Machine-learning estimates, not calculations

Task: estimate the ML-estimated r²SCAN+rVV10 result for cubic V3Ge (100)/tetragonal pentamolybdenum trisilicide (100).
Answer: work per unit area to separate the interface into two free surfaces 4.58 J/m²

Q: What does ML-estimated r²SCAN+rVV10 give for P42/mnm MoO2(001) on P4/mmm PdHg(110)?
A: The work per unit area to separate the interface into two free surfaces is 1.18 J/m².

Q: What does ML-estimated r²SCAN+rVV10 give for tetragonal silver gallium selenide (101)/tetragonal iron trigallide (101)?
A: The work per unit area to separate the interface into two free surfaces is 1.45 J/m².

Q: What does ML-estimated r²SCAN+rVV10 give for cubic HfRu (110)/rhombohedral La4Ti3O12 (0001) (remark: this method failed a lab check: work of separation)?
A: The work per unit area to separate the interface into two free surfaces is 1.43 J/m².

Q: What does ML-estimated r²SCAN+rVV10 give for cubic potassium hexachloroplatinate (111)/hexagonal molybdenum ditelluride (0001)?
A: The work per unit area to separate the interface into two free surfaces is 0.29 J/m².

Task: estimate the ML-estimated r²SCAN+rVV10 result for cubic lanthanum hexaboride (111)/hexagonal SrAg5 (0001).
Answer: work per unit area to separate the interface into two free surfaces 1.6 J/m²

Task: estimate the ML-estimated r²SCAN+rVV10 result for hexagonal Pt2B (10-10)/trigonal discandium carbide (0001).
Answer: work per unit area to separate the interface into two free surfaces 4.35 J/m²

Task: estimate the ML-estimated r²SCAN+rVV10 result for cubic PmPo (100)/hexagonal nickel antimonide (10-11).
Answer: work per unit area to separate the interface into two free surfaces 1.74 J/m²